DyI2Cl (C2/m) | ML-r2SCAN+rVV10 | hole mass 1.2 m_e
dilanthanum tritelluride (La2Te3) (Pnma) | ML-r2SCAN+rVV10 | hole mass 0.6 m_e
CaCdGe2As4 (I-4) | ML-r2SCAN+rVV10 | hole mass 0.4 m_e
Cs7K7SrGeSe9 (P-1) | ML-r2SCAN+rVV10 | hole mass 13 m_e